A machine-learned model estimated all of the following values to approximate the stated functional; they are not calculations or measurements. Some random noise has been added.

According to ML-estimated hybrid DFT (HSE06), the pair binding energy (positive if bound) for neutral pair from neutral constituents for Co on Ge's site next to interstitial vanadium in diamond-cubic Ge (Fd-3m) equals 2.6 eV.
Q: What is the ML-estimated hybrid DFT (HSE06) interstitial trapping energy for a monovacancy with two Bi substituted in its first shell in Si after capturing one Au atom in an interstitial position (remark: all defects neutral)? A: 4.0 eV.
Note that the ML-estimated hybrid DFT (HSE06) binding energy (neutral defects, positive means attraction) for a N_i-Zr_i pair in zinc-blende SiGe (No. 216, compositionally ordered alloy) is about 2.52 eV.
Property: binding energy of the complex (positive = bound) for neutral pair from neutral constituents; system: the Pdᵢ-Y_Ge associate in zinc-blende Si₀.₅Ge₀.₅ (F4̄3m, No. 216, an ordered alloy); ML-estimated hybrid DFT (HSE06) value: 2.17 eV.
We consider a complex of one vacancy and one B on adjoining lattice sites in diamond cubic elemental silicon (Fd-3m) after capturing an extra F atom between lattice sites, for which the ML-estimated hybrid DFT (HSE06) interstitial detachment energy (cost of moving the added interstitial far from the cluster, all species neutral) is 2.94 eV.
Property: binding energy (positive if they attract) (between neutral defects); system: the (Ag<sub>Si</sub> + Ga<sub>Ge</sub>) complex in zinc-blende SiGe (F-43m, ordered alloy); ML-estimated hybrid DFT (HSE06) value: 0.60 eV.
For the dopant-decorated vacancy NV in Si after capturing C at an interstitial site, the sequential binding energy (energy with which the preformed neutral cluster holds one further neutral interstitial) expected from ML-estimated hybrid DFT (HSE06) is 5.0 eV.
If ML-estimated hybrid DFT (HSE06) is used for Ca on Si's site next to O on Si's site in diamond cubic Si (Fd-3m), the resulting complex binding energy for neutral defects (isolated defects minus complex) is 3.6 eV.
We consider a single B interstitial trapped by a single Ga2V defect in Si (elemental silicon), for which the ML-estimated hybrid DFT (HSE06) neutral-interstitial binding energy is about 5.6 eV.
The short answer is that the ML-estimated hybrid DFT (HSE06) pairing energy (positive means attraction) for neutral pair from neutral constituents for bismuth substituting for germanium adjacent to a missing silicon atom (Bi_{Ge}–v_{Si}) in zincblende SiGe (F-43m, alloy with ordered site occupancy) is 1.9 eV.
